Estimates, from a fitted model

# ML-estimated Youngs modulus [GPa]; ML-estimated highest phonon frequency [cm^-1]
Na0.95Li0.05 = 5.0 200
Nb0.23Cr2.77 = 280 380
Ir3Ca = 210 240
Zr0.91Y0.09O1.971 = 210 740
CoGa0.0696C0.8004 = 250 890
Ti3Si0.21Ge0.79C2 = 320 680
Nb7.03Ti0.97O0.02 = 90 240
Ti0.1V0.9C = 460 730
Cs4IrO4 = 31 650
Nb0.89Si0.11 = 200 320
Sc2MgGe2 = 150 310
V8Ag = 150 320
cubic V0.64La0.36 [Im-3m] = 49 260
Si0.22Ge0.78 = 130 420
ErMnSi = 150 330
C3Cr2Ce2 = 170 770
Fe2.48Ge1.52N0.95 = 190 550
La1.9Nd0.1C2.949 = 110 1200
Ti2SeO = 180 460
LiCoGe = 100 390
Er2Yb2Sc2Si6O21 = 200 1100
SrSi3 = 100 410
TiNi2 = 220 330
Na6CdTe4 = 26 190